Estimates from a network trained on simulations for possibly hypothetical materials:

[ML-r²SCAN+rVV10] amorphous Ge0.58Sn0.28Zn0.14Ox (remark: a learned potential made the glass): formation energy = -1.68 eV per atom
[ML-r²SCAN on a learned potential's paths] strontium zirconate (Pm-3m), strontium vacancy hopping, ion charge: 2, path: the easiest: migration barrier E_m = 2.98 eV
[ML-HSE06 + spin-orbit coupling] interface of GaP with Al0.3125Ga0.6875As0.1875P0.8125 on AlAs0.25Sb0.75(001) (remark: this method failed a lab check): valence-band offset (GaP minus Al0.3125Ga0.6875As0.1875P0.8125) = 0.12 eV
[ML-r²SCANh] K6AgPt11S12O4 (P1): predicted electronic band gap = 1.29 eV
[ML-DFT-r2SCAN] HfTi2O6(100) surface (C2/m), from the bulk band edges: ionization energy = 7.90 eV
[ML-r²SCAN+rVV10 with HSE06 band edges] Fm-3m Cu(100)/Fm-3m Rb2PtCl6(111) (remark: this method failed a lab check): E_c − E_F at the interface = 0.56 eV
[ML-DFT (LDA)] CoNi8Ir2 (C2/m), (31-1) surface: surface formation energy = 2.57 J/m^2
[ML-r²SCAN with hybrid band edges] amorphous Sc2O3 on a GaAs substrate (remark: a learned potential made the glass; this method failed a lab check): electron barrier height = 1.92 eV